# Surrogate-model predictions for real and hypothetical materials

[ML-r²SCAN] largely disordered MgRu gate electrode on HfO2 (remark: a learned potential made the glass): rigid work of separation = 3.50 J m-2
[ML-r²SCAN] Al3Os gate electrode on Al2O3 (remark: a learned potential made the glass): rigid work of separation = 1.77 J m-2
[ML-r²SCAN] largely disordered SrTi on amorphous HfSiO4 (remark: a learned potential made the glass): rigid work of separation = 3.13 J m-2
[ML-r²SCAN] RuW on amorphous HfSiO4 (remark: a learned potential made the glass): rigid work of separation = 1.39 J m-2
[ML-r²SCAN] V3Sn gate electrode on Al2O3 (remark: a learned potential made the glass): rigid work of separation = 0.81 J m-2
[ML-r²SCAN] Ru3Os gate electrode on HfSiO4 (remark: a learned potential made the glass): rigid work of separation = 1.10 J m-2
[ML-r²SCAN] V3Ti gate electrode on Al2O3 (remark: a learned potential made the glass): rigid work of separation = 3.55 J m-2
[ML-r²SCAN] crystalline CuAlN2 gate electrode on ZrO2 (remark: a learned potential made the glass): rigid work of separation = 2.52 J m-2
[ML-r²SCAN] crystalline Hf3TiC4 gate electrode on Al2O3 (remark: a learned potential made the glass): rigid work of separation = 1.52 J m-2
[ML-r²SCAN] Ca3Ru gate electrode on Al2O3 (remark: a learned potential made the glass): rigid work of separation = 2.49 J m-2
[ML-r²SCAN] Ni3Bi gate electrode on HfSiO4 (remark: a learned potential made the glass): rigid work of separation = 0.16 J m-2
[ML-r²SCAN] AlW gate electrode on HfO2, interfacial oxygen 2 nm⁻² (remark: a learned potential made the glass): rigid work of separation = 2.88 J m-2
[ML-r²SCAN] WAu on amorphous ZrO2 (remark: a learned potential made the glass): rigid work of separation = 1.10 J m-2
[ML-r²SCAN] crystalline Os gate electrode on SiO2 (remark: a learned potential made the glass): rigid work of separation = 0.63 J m-2
[ML-r²SCAN] largely disordered AlRe on amorphous HfO2 with 7 O/nm² between them (remark: a learned potential made the glass): rigid work of separation = 3.49 J m-2
[ML-r²SCAN] AgHf gate electrode on SiO2 (remark: a learned potential made the glass): rigid work of separation = 0.85 J m-2
[ML-r²SCAN] crystalline ZnC on amorphous HfSiO4 (remark: a learned potential made the glass): rigid work of separation = 1.10 J m-2
[ML-r²SCAN] Rh gate electrode on Al2O3 (remark: a learned potential made the glass): rigid work of separation = 1.39 J m-2
[ML-r²SCAN] crystalline TaC gate electrode on Al2O3 (remark: a learned potential made the glass): rigid work of separation = 1.45 J m-2
[ML-r²SCAN] crystalline Zr3TiN4 on amorphous Al2O3 (remark: a learned potential made the glass): rigid work of separation = 1.63 J m-2
[ML-r²SCAN] AgTi gate electrode on HfSiO4 (remark: a learned potential made the glass): rigid work of separation = 1.09 J m-2
[ML-r²SCAN] Hf3Mo on amorphous Al2O3 (remark: a learned potential made the glass): rigid work of separation = 3.74 J m-2
[ML-r²SCAN] Al3Au gate electrode on HfO2 (remark: a learned potential made the glass): rigid work of separation = 2.12 J m-2
[ML-r²SCAN] crystalline Ta3NbPd4 on amorphous HfSiO4 (remark: a learned potential made the glass): rigid work of separation = 1.61 J m-2